Formula  Symmetry  Method  Estimated band-gap energy [eV]
PaClSe2  R3m  ML-HSE06 hybrid DFT  1.59
monoclinic Lu8Y7AlO16(O2)8  Cm  ML-HSE06 hybrid DFT  5.66
C12H12I2CdN2  C2/c  ML-HSE06 hybrid DFT  3.46
monoclinic Na3ThF7  Cm  ML-HSE06 hybrid DFT  8.49
monoclinic Ba2CaGeO  P21/m  ML-HSE06 hybrid DFT  0.52
GdSc18Ag3S6O24  P-3m1  ML-HSE06 hybrid DFT  3.02
monoclinic Li4Ca3Ge2N6  C2/m  ML-HSE06 hybrid DFT  3.80
tetragonal ordered Mg0.6Zn0.4Se  I-4m2  ML-HSE06 hybrid DFT  2.95
CdSiSb2  P-4m2  ML-HSE06 hybrid DFT  0.00
Si2AsPO  P-1  ML-HSE06 hybrid DFT  2.06
tetragonal LiSi2GaP4  I-4  ML-HSE06 hybrid DFT  1.89
LaCd3As3  P63/mmc  ML-HSE06 hybrid DFT  0.93
cubic SrY6HfN8  Fm-3m  ML-HSE06 hybrid DFT  1.02
TlIO3  R3m  ML-G0W0 with spin-orbit coupling  4.20
monoclinic NpOAt  P2/m  ML-HSE06 hybrid DFT  2.52
tetragonal SrMg24Zn4Ni3O32  I4/mmm  ML-HSE06 hybrid DFT  4.45